Machine-learning estimates, not calculations

Within surrogate HSE06, K on Hf's site next to interstitial H in m-HfO2 is found to have a binding energy (positive if they attract) (K_Hf(-3) + H_i(+1) → K_Hf–H_i(-2)) of 1.24 eV.